{"compound": "W2PtC", "space_group": "R-3m", "method": "ML-r2SCAN", "elastic constant (C44) [GPa]": 148.4}
{"compound": "Ba3Pd4P2", "space_group": "P-3m1", "method": "ML-vdW-DF-cx", "states at Fermi level [per eV per atom]": 0.418}
{"compound": "MoO2(OH)2", "space_group": "No. 64", "system": "temperature: 300 K", "method": "ML-r2SCAN+rVV10", "isochoric heat capacity [MJ/(m³ K)]": 2.25}
{"compound": "HfCo2Ga5", "space_group": "I4/mmm", "method": "ML-r2SCAN", "highest plasma frequency [eV]": 4.00}